Machine-learning estimates, not calculations

Formula; Method; Remark; Result
YbIn(110) on TiSi2(010) [Cmcm]; ML-predicted r2SCAN+rVV10; -; work of separation per unit area 2.39 J/m2
P63/mmc Ti2AlN(0001) on F-43m ThNiSn(110); ML-predicted r2SCAN+rVV10; this method failed a lab check: work of separation; work of separation per unit area 3.14 J/m2
HoTl(111) on NbRh3(111); ML-predicted r2SCAN+rVV10; -; work of separation per unit area 3.49 J/m2
SrY2O4(001) on LuN(100); ML-predicted r2SCAN+rVV10; -; work of separation per unit area 2.05 J/m2
FeCo(110) on V3B4(110); ML-predicted r2SCAN+rVV10; -; work of separation per unit area 4.52 J/m2
Li3P(10-10) on Ag5SbS4(110); ML-predicted r2SCAN+rVV10; -; work of separation per unit area 0.6 J/m2
Ge(100) on NdOCl(001); ML-predicted r2SCAN+rVV10; -; work of separation per unit area 0.42 J/m2
MgAg(110) on Th(100); ML-predicted r2SCAN+rVV10; -; work of separation per unit area 1.9 J/m2
WC(10-10) on RbN3(112); ML-predicted r2SCAN+rVV10; this method failed a lab check: work of separation; work of separation per unit area 0.67 J/m2
ScS(100) on KErTe2(11-20); ML-predicted r2SCAN+rVV10; this method failed a lab check: work of separation; work of separation per unit area 0.6 J/m2
Ta2Te3(20-1) on fcc Co(110); ML-predicted r2SCAN+rVV10; -; work of separation per unit area 1.3 J/m2
P63/mcm Ti5Si3(10-11) on Fm-3m Rh2P(110); ML-predicted r2SCAN+rVV10; -; work of separation per unit area 3.91 J/m2
ZrTe5(021) on Ti(0001); ML-predicted r2SCAN+rVV10; -; work of separation per unit area 2.54 J/m2
P63/mmc PtSb(10-10) on Fm-3m Co2FeAl(110); ML-predicted r2SCAN+rVV10; -; work of separation per unit area 2.67 J/m2
Ti(0001) on YAlO3(001) (orthorhombic perovskite structure); ML-predicted r2SCAN+rVV10; this method failed a lab check: a work of adhesion's change between two substrates; interface separation energy 2.55 J/m2
Cu3Au(111) on a TaB(111) (CrB type) substrate; ML-predicted r2SCAN+rVV10; this method has passed no lab check, and failed one on pairs that react; interface separation energy 3.42 J/m2